Neural-network predictions (not first-principles results).

Crystal	Space group	System	Functional	Median heat-carrier speed [km s⁻¹]
C$_{13}$H$_{16}$N$_{2}$O$_{5}$	P$\bar{1}$	at 300 K	ML-r2SCAN	2.5